## a-HfO2–VMo interface
ML-DFT (r2SCAN) results
remark: a learned potential made the glass
unrelaxed work of separation: 2.98 J/m²

## a-HfO2–crystalline Nb3Cr interface, with 4.5 interfacial O atoms per nm²
ML-DFT (r2SCAN) results
remark: a learned potential made the glass
unrelaxed work of separation: 3.00 J/m²

## a-HfSiO4–IrOs interface, with 7 interfacial O atoms per nm²
ML-DFT (r2SCAN) results
remark: a learned potential made the glass
unrelaxed work of separation: 0.87 J/m²

## a-Al2O3–crystalline W3Ru interface, with 4.5 interfacial O atoms per nm²
ML-DFT (r2SCAN) results
remark: a learned potential made the glass
unrelaxed work of separation: 2.14 J/m²

## a-ZrO2–largely disordered Hf3La interface
ML-DFT (r2SCAN) results
remark: a learned potential made the glass
unrelaxed work of separation: 4.54 J/m²

## a-HfO2–ReN interface
ML-DFT (r2SCAN) results
remark: a learned potential made the glass
unrelaxed work of separation: 2.24 J/m²

## a-HfO2–Mo3Os interface
ML-DFT (r2SCAN) results
remark: a learned potential made the glass
unrelaxed work of separation: 2.85 J/m²

## Mg3Mo on amorphous SiO2
ML-DFT (r2SCAN) results
remark: a learned potential made the glass
unrelaxed work of separation: 1.20 J/m²

## a-ZrO2–crystalline Be interface
ML-DFT (r2SCAN) results
remark: a learned potential made the glass
unrelaxed work of separation: 2.25 J/m²

## a-ZrO2–crystalline Y interface
ML-DFT (r2SCAN) results
remark: a learned potential made the glass
unrelaxed work of separation: 5.00 J/m²

## a-ZrO2–Cr3Ti interface
ML-DFT (r2SCAN) results
remark: a learned potential made the glass
unrelaxed work of separation: 3.68 J/m²

## Tc on amorphous HfSiO4
ML-DFT (r2SCAN) results
remark: a learned potential made the glass
unrelaxed work of separation: 1.58 J/m²

## crystalline Ta3Cu on amorphous ZrO2
ML-DFT (r2SCAN) results
remark: a learned potential made the glass
unrelaxed work of separation: 3.69 J/m²

## a-Al2O3–HfNb interface
ML-DFT (r2SCAN) results
remark: a learned potential made the glass
unrelaxed work of separation: 3.61 J/m²

## a-HfO2–largely disordered MoY interface
ML-DFT (r2SCAN) results
remark: a learned potential made the glass
unrelaxed work of separation: 4.00 J/m²

## a-HfSiO4–crystalline Pt3Ir interface
ML-DFT (r2SCAN) results
remark: a learned potential made the glass
unrelaxed work of separation: 0.76 J/m²

## crystalline TiYN2 on amorphous Al2O3 with 7 O/nm² between them
ML-DFT (r2SCAN) results
remark: a learned potential made the glass
unrelaxed work of separation: 3.51 J/m²

## a-HfSiO4–largely disordered Ni3Zr interface
ML-DFT (r2SCAN) results
remark: a learned potential made the glass
unrelaxed work of separation: 2.52 J/m²

## a-ZrO2–crystalline Ru3Ir interface, with 4.5 interfacial O atoms per nm²
ML-DFT (r2SCAN) results
remark: a learned potential made the glass
unrelaxed work of separation: 1.86 J/m²

## a-Al2O3–crystalline Hf3WN4 interface
ML-DFT (r2SCAN) results
remark: a learned potential made the glass
unrelaxed work of separation: 1.05 J/m²

## a-HfO2–SrTi interface
ML-DFT (r2SCAN) results
remark: a learned potential made the glass
unrelaxed work of separation: 2.88 J/m²

## a-ZrO2–Ag3Zr interface
ML-DFT (r2SCAN) results
remark: a learned potential made the glass
unrelaxed work of separation: 1.70 J/m²

## a-HfO2–Re3Pb interface
ML-DFT (r2SCAN) results
remark: a learned potential made the glass
unrelaxed work of separation: 0.24 J/m²

## a-Al2O3–Co3Mo interface, with 7 interfacial O atoms per nm²
ML-DFT (r2SCAN) results
remark: a learned potential made the glass
unrelaxed work of separation: 1.90 J/m²

## a-HfO2–Ga3Sr interface
ML-DFT (r2SCAN) results
remark: a learned potential made the glass
unrelaxed work of separation: 1.84 J/m²

## a-HfSiO4–LaHf interface
ML-DFT (r2SCAN) results
remark: a learned potential made the glass
unrelaxed work of separation: 2.45 J/m²

## a-SiO2–crystalline Nb3Os interface
ML-DFT (r2SCAN) results
remark: a learned potential made the glass
unrelaxed work of separation: 2.30 J/m²

## a-HfO2–PdSc interface
ML-DFT (r2SCAN) results
remark: a learned potential made the glass
unrelaxed work of separation: 3.23 J/m²

## a-Al2O3–Ni3W interface
ML-DFT (r2SCAN) results
remark: a learned potential made the glass
unrelaxed work of separation: 1.51 J/m²

## a-Al2O3–AlGa interface
ML-DFT (r2SCAN) results
remark: a learned potential made the glass
unrelaxed work of separation: 1.38 J/m²

## a-HfO2–Ru3Os interface
ML-DFT (r2SCAN) results
remark: a learned potential made the glass
unrelaxed work of separation: 2.07 J/m²

## a-SiO2–Al3La interface
ML-DFT (r2SCAN) results
remark: a learned potential made the glass
unrelaxed work of separation: 1.49 J/m²